{"compound": "trigonal MgAl₂C₂ (magnesium aluminum carbide)", "space_group": "P3̄m1", "system": "Hᵢ center, in the growth that favours it most", "method": "ML-r²SCAN with HSE06 band edges", "remark": "further charges may be stable", "formation energy ΔEf with the Fermi level at the center of the bandgap [eV]": 1.66}
{"compound": "TiSi₂(021) [Cmcm]/SnO₂(110)", "method": "ML-r²SCAN+rVV10", "remark": "this method failed a lab check", "work of separation [J/m²]": 1.80}